Rough figures, taken from calculations and perturbed at random

- theta-Al2O3, pair made of fluorine on the oxygen site and hafnium on the aluminum site (F_O–Hf_Al): approximate HSE06 hybrid DFT complex binding energy (positive if bound) for neutral pair from neutral constituents 1.59 eV
- ordered Hf0.5Zr0.5O2 (Pc), pair made of lanthanum on the zirconium site and nitrogen on the oxygen site (La_Zr–N_O), ordered alloy: approximate HSE06 hybrid DFT (−2/0) charge transition level above the VBM 2.1 eV
- α-quartz SiO2 (P3221), pair made of germanium on the silicon site and lithium at an interstitial site (Ge_Si–Li_i): approximate HSE06 hybrid DFT complex binding energy (positive if bound) for Ge_Si× + Li_i• → (Ge_Si–Li_i)• -0.29 eV
- zinc-blende ZnTe (F-43m), B_i migration, q=-1: approximate HSE06 hybrid DFT barrier to long-range migration in three dimensions 0.38 eV
- In2O3 (Ia-3), Mo migration by the interstitial mechanism, bixbyite, charge +6: approximate r2SCAN meta-GGA (remark: r2SCAN's barrier changed by -0.56 eV from the smaller supercell to the larger, so it may not be converged in the cell's size; In r2SCAN another form that isn't compact lies up to 0.7 eV below the one that the barrier counts from; The lowest form's or the saddle's largest moves, in the smaller cell and then in HSE06, add up to over 0.8 Å, so HSE06's value is less sure) barrier to long-range migration in three dimensions 2.65 eV
- hexagonal La2O3 (P-3m1), C on La's site: approximate HSE06 hybrid DFT (remark: C_La(-3) can rearrange into a lower defect; C_La can rearrange into a lower defect; the host may rearrange around C_La(-3)) (−3/+1) charge transition level above the VBM 4.06 eV
- hexagonal GaN, pair made of lithium on the gallium site and lithium at an interstitial site (Li_Ga–Li_i): approximate HSE06 hybrid DFT (0/+1) charge transition level above the VBM 0.01 eV
- wurtzite AlN, pair made of boron on the aluminum site and germanium on the aluminum site (B_Al–Ge_Al): approximate HSE06 hybrid DFT complex binding energy (positive if bound) for B_Al× + Ge_Al• → (B_Al–Ge_Al)• 0.15 eV
- beta-Ga2O3, pair made of iron on the gallium site and silicon on the gallium site (Fe_Ga–Si_Ga): approximate HSE06 hybrid DFT complex binding energy (positive if bound) for Fe_Ga• + Si_Ga• → (Fe_Ga–Si_Ga)•• -0.28 eV
- diamond cubic Si (Fd-3m), pair made of a substitutional germanium impurity and oxygen at an interstitial site (Ge_Si–O_i): approximate HSE06 hybrid DFT complex binding energy (positive if bound) for neutral pair from neutral constituents 0.43 eV
- ZB GaAs, pair made of oxygen on the arsenic site and tin on the gallium site (O_As–Sn_Ga): approximate HSE06 hybrid DFT (0/+2) charge transition level above the VBM 0.53 eV
- β-Si3N4 (P63/m), pair made of germanium on the silicon site and magnesium on the silicon site (Ge_Si–Mg_Si): approximate HSE06 hybrid DFT (remark: Ge_Si–Mg_Si(-2) is lower with its parts further apart; Ge_Si–Mg_Si(-4) has rearranged away from the named sites; some electrons of Ge_Si–Mg_Si(-4) may be the host's own; Ge_Si–Mg_Si(-4) may not be converged) (−4/−2) charge transition level above the VBM 5.37 eV
- ZnGaInO4 (P2/m), pair made of silicon on the gallium site and antisite zinc on the gallium sublattice (Si_Ga–Zn_Ga), ordered alloy: approximate HSE06 hybrid DFT complex binding energy (positive if bound) for Si_Ga• + Zn_Ga′ → (Si_Ga–Zn_Ga)× 0.95 eV
- rhombohedral AlLaO3 (R-3c), Br_i migration, q=-1: approximate r2SCAN meta-GGA barrier to long-range migration in three dimensions 1.79 eV
- tetragonal SnO (P4/nmm), Pt_i migration, q=0: approximate r2SCAN meta-GGA migration barrier in the (0 0 1) plane 0.47 eV
- 4H-SiC, pair made of boron on the silicon site and antisite carbon on the silicon sublattice (B_Si–C_Si): approximate HSE06 hybrid DFT (−1/0) charge transition level above the VBM 1 eV